Output of a DFT surrogate for possibly hypothetical materials (not first-principles results)

formula	symmetry	system	functional	remark	formation energy with the Fermi level at midgap [eV]
MoNiO$_{4}$	P2/c	$\mathrm{Mo_{i}}$, at the chemical potential limit most favorable to the defect	ML-r2SCAN with HSE06 band edges	further charges may be stable	0.1
F$_{2}$O$_{4}$Pb$_{2}$S	C2/c	$\mathrm{N_{O}}$, at the chemical potential limit most favorable to the defect	ML-r2SCAN with HSE06 band edges	further charges may be stable	2.4